Reminder to self: ML-estimated ionization energy of In0.1Ga0.9P = 5.82 electron-volts.